Task: estimate the ML model of a learned potential result for melt-quenched amorphous Se₄₂Ge₃₉Al₁₉.
Answer: ρ 4.31 g/cm3

Q: What does an ML model of a learned potential give for melt-quenched amorphous Se₄₂S₂₄Ge₂₃Sb₁₁?
A: The ρ is 3.82 g/cm3.

Task: estimate the ML model of a learned potential result for amorphous Ga80Sr13Ti7 oxynitride with 14% N.
Answer: ρ 4.31 g/cm3

Q: What does an ML model of a learned potential give for melt-quenched amorphous Ta₂O₅–SiO₂ (39.9 mol% Ta₂O₅, 60.1 mol% SiO₂)?
A: The ρ is 4.80 g/cm3.